## TaRb<sub>3</sub>Te<sub>2</sub>S<sub>2</sub> in Fmm2
ML-r²SCAN+rVV10 results
G-modulus: 7.2 GPa

## NdAl2N3 in Cmc21
ML-r2SCAN meta-GGA results
high-frequency dielectric constant ε<sub>∞</sub>: 5.77